Estimates, from a fitted model

For each compound: ML-estimated band gap [eV]; ML-estimated Debye temperature [K]
Ba3Pr2(PS4)4 3.37 243
Sn$_{4}$Zn$_{2}$Li$_{6}$TeS$_{12}$ 2.40 277
K$_{2}$BaSiS$_{4}$ 4.23 229
HgAg$_{2}$F$_{4}$ 3.05 144
In$_{5}$RbS$_{8}$ 2.19 224
InKO$_{2}$ 3.81 415
Cu$_{2}$YRb$_{3}$N$_{6}$ 1.78 261
NdSrPO 1.78 327
rhombohedral CsS$_{2}$Y (space group R$\bar{3}$m, #166) 3.89 267
GePbSe$_{2}$ 0.79 165
BiAsPb$_{0.95}$Mg$_{0.05}$S$_{4}$ 1.43 194
Ca$_{0.03}$ScCuN$_{0.2}$O$_{1.8}$ 3.30 446
Tm1.75Er0.25S3 2.47 274
Mn$_{4}$Nb$_{1.7}$V$_{0.3}$O$_{9}$ 2.62 464
Rb0.1Kr0.9 10.21 75.4
Cu2ZnSn0.53Ge0.47S4 1.74 324
Sn$_{2}$KI$_{5}$ 2.31 117